Surrogate-model predictions

Compound, Functional, Remark, Work of separation [J/m²]
R-3m RbHoS2(10-14) on I-42m Cu2CdGeTe4(110), ML-predicted r2SCAN+rVV10, -, 0.51
P42/nmc HfO2(101) on I-42d CaGeN2(110), ML-predicted r2SCAN+rVV10, -, 1.38
I4/mcm Ba3SiO5(110) on P63/mmc LiNbO2(0001), ML-predicted r2SCAN+rVV10, -, 1.6
TbMg(100) on NiSi(011), ML-predicted r2SCAN+rVV10, -, 3.42
I4/mcm Pt3Ge(112) on Pm-3m PrHg(100), ML-predicted r2SCAN+rVV10, -, 3.99
CoAl(110)/C(110) (diamond structure) stack, ML-predicted r2SCAN+rVV10, this method failed its lab check, 4.72
YB12(111) on PrHg(111), ML-predicted r2SCAN+rVV10, -, 3.41
TaMoN(001) on β-Co(100), ML-predicted r2SCAN+rVV10, -, 2.59
Fe3Al2Si4(021) on WSi2(001), ML-predicted r2SCAN+rVV10, -, 3.23
BiTi8O7(010) on hexagonal MoTe2(0001), ML-predicted r2SCAN+rVV10, this method failed a lab check: work of separation, 0.67
HgF2(100) on NaHoS2(10-14), ML-predicted r2SCAN+rVV10, -, 1.49
Ge2ON2(110) on MgAl2O4(111), ML-predicted r2SCAN+rVV10, -, 2.75
P63/mmc WS2(0001) on Pnma La2TiO5(100), ML-predicted r2SCAN+rVV10, -, 0.44
tetragonal MoO2(100) on TiO2(101) (I4_1/amd), ML-predicted r2SCAN+rVV10, this method failed a lab check: work of separation, 1.33
SrPd2(111) on PbSb2O6(11-20), ML-predicted r2SCAN+rVV10, this method failed a lab check: work of separation, 2.14
Sb(0001) on Dy(0001), ML-predicted r2SCAN+rVV10, -, 1.48
I4/mcm Cr5B3(112) on Cmcm YGe(010), ML-predicted r2SCAN+rVV10, -, 3.42
NbSi2(10-10) on Ag(111), ML-predicted r2SCAN+rVV10, -, 2.14
Pm-3m ThTe(111) on C2/m Lu2Si2O7(110), ML-predicted r2SCAN+rVV10, this method failed a lab check: work of separation, 1.5
rhombohedral Ga2O3(10-11) on LaP(100), ML-predicted r2SCAN+rVV10, -, 1.4
Ti3Se4(10-10) on SrCl2(110), ML-predicted r2SCAN+rVV10, this method failed a lab check: work of separation, 0.89
Ca(111)/MgTiO3(0001) (ilmenite structure) stack, ML-predicted r2SCAN+rVV10, this method failed a lab check: a work of adhesion's change between two substrates, 1.83
Gd2BiO2(101) on Hf2Ge(211), ML-predicted r2SCAN+rVV10, -, 2
Pm-3m BaMoO3(111) on Pm-3m SrTl(110), ML-predicted r2SCAN+rVV10, -, 1.5